Neural-network predictions.

ML-HSE run on orthorhombic Ca3BiSbTe3Se3 (#33) finished: formation energy per atom = -1.22 eV/atom
ML-r²SCAN run on TbV2Fe3Pt3Rh3 (Pmmm) finished: formation energy per atom = -0.51 eV/atom
ML-r²SCAN+rVV10 run on C30H22N2O2S4 (P-1) finished: formation energy per atom = -0.01 eV/atom
ML-r²SCAN run on tetragonal La-Cu-Zn compound La5CuZn4 (#123) finished: formation energy per atom = -0.27 eV/atom